Machine-learning estimates, not calculations

1. polar orthorhombic HfO2, mobile interstitial Bi in the +5 charge state: ML-predicted HSE06 migration barrier 2.53 eV
2. 4H-SiC (P63mc), Ga on Si's site next to vanadium (V, which isn't a vacancy) on Si's site: surrogate HSE06 hybrid DFT pairing energy for (Ga$_{\mathrm{Si}}$-vanadium$_{\mathrm{Si}}$)$^{0}$ from Ga$_{\mathrm{Si}}^{-}$ + vanadium$_{\mathrm{Si}}^{+}$ (positive = bound) 0.61 eV